A fitted model's guesses (not first-principles results)

When amorphous W75La25 oxynitride with 73% N is calculated with ML-r2SCAN+rVV10 (remark: a learned potential made the glass), the energy of formation from the elements is -1.39 eV atom⁻¹.
We ran ML-r2SCAN+rVV10 with HSE06 band edges on Ge vacancy in TlYGeSe3 (space group P21/m) (remark: further charges may be stable) and found that its donor level (0/+1) above Ev is 0.01 eV.
We ran ML-HSE06 on MgMn2O8 (space group P-3) and found that its electronic part of the relative permittivity (εel) is 3.52.
We ran ML-RPBE on the (10-10) surface of Ag2Ga6Al (space group P-6m2) and found that its RPBE adsorption energy of H is 0.30 eV.
When a native oxygen interstitial (Oᵢ) in V₂O₅ (space group C2/c) is calculated with ML-HSE06 (remark: further charges may be stable), the donor level (0/+1) above Ev is 1.77 eV.
We ran ML-r2SCAN on LiAu₃Sn₄ (space group P6₃mc) and found that its plasma frequency is 4.47 eV.
When GaAlTa₂O₈ (space group I-4) (temperature: 300) is calculated with ML-r2SCAN, the isotopically pure average lattice thermal conductivity at 300 K (r2SCAN, BTE) is 6.7 W m⁻¹ K⁻¹.
When Si₀.₆₂La₀.₃Y₀.₀₈O₁.₂₉₄N₀.₃₄₄ glass is calculated with ML-HSE06 (remark: a learned potential made the glass), the predicted E_gap (incl. tail states) is 4.60 eV.
When diamond (100) covered by Sc₅Pb₃ is calculated with ML-r2SCAN with HSE06 band edges (remark: this method failed a lab check), the n-type barrier height is 4.05 eV.
We ran ML-r2SCAN on ZrPd₅ (space group F-43m) and found that its formation enthalpy is -0.54 eV atom⁻¹.
We ran ML-r2SCAN+rVV10 on an orthorhombic Ru₂Si (010)/cubic GaP (110) stack (remark: this method failed a lab check) and found that its work of separation W_sep is 2.70 J/m².
When Y₂PdIr₄P₃ (space group P-4m2) is calculated with ML-r2SCAN, the predicted band gap is 0.00 eV.
When Ba₃SrAl₈O₁₆ (space group P-1) is calculated with ML-r2SCAN, the bulk elastic modulus is 88 GPa.
We ran ML-r2SCAN on Zr11Ta7C18 (space group C2/m) and found that its orientation-averaged linear expansion coefficient α(300 K) is 6.0 ×10⁻⁶ K⁻¹.
We ran ML-r2SCAN on Cu3Sc (space group Pm-3m) and found that its bulk resistivity at room temperature is 13.1 μΩ-cm.
We ran ML-r2SCAN+rVV10 with HSE06 band edges on interstitial As in K4SbAs3 (space group P-43m) (remark: further charges may be stable) and found that its acceptor level (−1/0) above Ev is 0.87 eV.